{"compound": "amorphous In7Te93", "method": "ML-r2SCAN+rVV10", "remark": "a learned potential made the glass", "Young's modulus (Y) [GPa]": 20.0}